Task: estimate the ML-r2SCAN meta-GGA result for non-crystalline Ge$_{0.95}$Ti$_{0.05}$O$_{2}$ (remark: a learned potential made the glass).
Answer: static dielectric constant 5.81

Task: estimate the ML-r2SCAN+rVV10 with HSE06 band edges result for MoSe$_{2}$(0001) (P6$_{3}$/mmc) covered by ZrO$_{2}$(100) (P4$_{2}$/nmc).
Answer: valence offset (film less substrate) -1.57 eV

Q: What does ML-r2SCAN meta-GGA give for the (11-2) surface of TcSi23O48 (P1)?
A: The ionization energy is 6.43 eV.

Task: estimate the ML-HSE06 hybrid DFT result for Ag2NiSn2F14 (C2/m).
Answer: electronic permittivity 2.58

Task: estimate the ML-r2SCAN meta-GGA result for the (110) facet of langbeinite-type Cs$_{2}$Ca$_{2}$Be$_{3}$F$_{12}$.
Answer: ionization energy 8.07 eV

Q: What does an ML model of the study of adsorption in HSE06 (starting from r2SCAN's structures) give for the (10$\bar{1}$0) facet of BaAl$_{3}$ (P6$_{3}$/mmc, hexagonal)?
A: The adsorption energy of H by HSE06 is -0.28 eV.

Task: estimate the ML-r2SCAN meta-GGA result for the (001) facet of In$_{24}$GeCa$_{22}$Te (Pmm2, orthorhombic).
Answer: adsorption energy of H by r2SCAN -0.34 eV

Task: estimate the ML-r2SCAN+rVV10 with HSE06 band edges result for P42/mnm Ti2N(210) on R-3m RbSmS2(0001) (remark: this method failed a lab check; 4f levels left out).
Answer: electron barrier 2.82 eV

Task: estimate the ML-r2SCAN with HSE06's shift result for amorphous Zr62Hf23B15 oxide (remark: a learned potential made the glass; this method failed a lab check).
Answer: estimated Tauc gap 5.18 eV

Task: estimate the ML-r2SCAN+rVV10 result for the (111) facet of orthorhombic KCaCl$_{3}$ (from the bulk band edges).
Answer: ionization energy 7.55 eV

Task: estimate the ML-r2SCAN meta-GGA result for the (110) surface of Sr2ZrTiO6 (P4mm) (from the bulk band edges).
Answer: ionization energy 6.28 eV

Task: estimate the ML-r2SCAN with HSE06 band edges result for a MgAg/ZnTe(001) stack (remark: this method failed a lab check).
Answer: electron barrier 0.84 eV

Task: estimate the ML-r2SCAN meta-GGA result for CoPt$_{4}$Ni$_{5}$ (P$\bar{1}$, triclinic).
Answer: plasma frequency 5.40 eV

Q: What does ML-r2SCAN meta-GGA give for non-crystalline As$_{19}$Ge$_{23}$Sb$_{3}$Te$_{55}$ (remark: a learned potential made the glass)?
A: The static dielectric constant is 23.7.

Q: What does ML-r2SCAN+U give for neutral Vac$_{O}$ in CaC$_{2}$O$_{2}$N$_{2}$ (Cc, monoclinic) (O-rich)?
A: The formation energy is 4.46 eV.

Task: estimate the ML-r2SCAN+rVV10 result for non-crystalline Si$_{0.62}$N$_{0.38}$ (ρ = 2.558 g/cm³) (remark: a learned potential made the glass).
Answer: formation energy -0.57 eV/atom